Estimates from a network trained on simulations for materials that may not exist:

We ran ML-r2SCAN meta-GGA on TiP2O7 (P21/c) (remark: without LO-TO splitting) and found that its top optical phonon is 1287 cm-1.